## amorphous Si34Ge15In13Se38
ML-r²SCAN+D3 results
remark: a learned potential made the glass
formation energy: -0.19 eV/atom

## Zr10Ge6C [P-31m], (0001) surface
ML-r2SCAN results
work function: 3.20 eV

## Mn4In2Fe4CoSiP4 [P2/m, No. 10], neutral iron monovacancy (V_Fe), Fe-rich
ML-r2SCAN results
formation energy: 0.53 eV

## RbTi6NiCBr15 [Cc, No. 9]
ML-r²SCAN+U+rVV10 and HSE06 results
static dielectric constant: 8.3